# Machine-learning estimates for possibly hypothetical materials

We ran ML-r2SCAN on a neutral sulfur vacancy in Cs3AcS3 in P213 (S-rich conditions) and found that its energy of formation is 4.78 eV.